# Values estimated by a neural network for possibly hypothetical materials (not calculations)

| compound | theory | remark | electron Schottky barrier [eV] |
|---|---|---|---|
| AlGaN2 (0001)/ZrAg interface | ML-r²SCAN with HSE06 band edges | this method failed a lab check | 1.49 |
| Y5Ge3 on AlGaN2(10-10) | ML-r²SCAN with HSE06 band edges | this method failed a lab check | 1.70 |
| Fe3Si on c-BN(110) | ML-r²SCAN with HSE06 band edges | this method failed a lab check | 2.92 |
| 6H-SiC (0001)/La3In interface | ML-r²SCAN with HSE06 band edges | this method failed a lab check | 0.86 |